Estimated by a model fitted to DFT

Crystal & Symmetry & System & Theory & Result \\
\hline
GaP & F-43m & Re migration by the vacancy mechanism, zinc-blende, on Ga's site, paired with a vacancy of Ga, charge -4 & surrogate r2SCAN & migration barrier 2.19 eV \\
α-Al$_{2}$O$_{3}$ & R-3c & Cl-Ni pair (Cl$_{\mathrm{O}}$–Ni$_{\mathrm{i}}$) & ML-HSE06 & complex binding energy for Cl$_{\mathrm{O}}^{-}$ + Ni$_{\mathrm{i}}^{-}$ ⇌ (Cl$_{\mathrm{O}}$–Ni$_{\mathrm{i}}$)$^{2-}$ (positive if bound) 0.95 eV \\